Q: What does ML-r2SCAN+rVV10 give for a (31-1)-oriented surface of UCa2K2S6 (No. 12)?
A: The surface energy is 0.4 J/m2.

Task: estimate the ML-HSE06 + SOC result for the interface of Al0.125Ga0.875Sb with AlSb on a (001) InP substrate (remark: this method failed a lab check).
Answer: electron barrier from the first layer into the second -0.1 eV

Task: estimate the ML model of a dielectric-dependent hybrid + SOC result for the interface of SrSn0.75Ge0.25O3 with NaSbO3 on a (001) BaZr0.25Ti0.75O3 substrate (remark: this method failed a lab check).
Answer: hole barrier from the first layer into the second 0.1 eV

Task: estimate the ML-HSE06 + SOC result for the interface of Ge with Si0.46875Ge0.53125 on a (110) Si0.75Ge0.25 substrate (remark: this method failed a lab check).
Answer: hole barrier from the first layer into the second 0.5 eV

Task: estimate the ML-HSE06 result for RuSi26C27 (No. 216).
Answer: estimated band gap 1.4 eV

Q: What does ML-r2SCAN+rVV10 give for a (110)-oriented surface of Ni4RhZr (No. 216)?
A: The surface energy is 2.7 J/m2.

Q: What does ML-HSE06, on the structure from r2SCAN+rVV10 give for ScLiTe2 (No. 4)?
A: The electronic permittivity in HSE06 is 9.

Q: What does ML-r2SCAN+rVV10 give for SnH2 (No. 11) (remark: without LO-TO splitting)?
A: The highest zone-center phonon is 2284 cm-1.

Q: What does ML-r2SCAN+U give for Ir4Co4Se9O3 (No. 4)?
A: The electron effective mass is 3 m_e.

Q: What does ML-r2SCAN+rVV10 give for Ca2PBr (No. 166)?
A: The hole mass is 2.1 m_e.

Q: What does ML-r2SCAN give for SnSr (No. 221)?
A: The plasma frequency is 5.4 eV.

Task: estimate the ML-r2SCAN result for KCaFe4P4 (P4/mmm).
Answer: estimated band gap 0.0 eV